Machine-learning estimates, not calculations

estimated HSE06 gives the V_Ga-V_Ga pair in wurtzite GaN (P63mc) (remark: shallow levels aren't counted) a transition level above valence band (-2/-3) of 2.5 eV.
ML-estimated HSE06 gives the W_Al-Na_i complex in 2H-AlN a charge-neutral pair binding energy of 1.95 eV.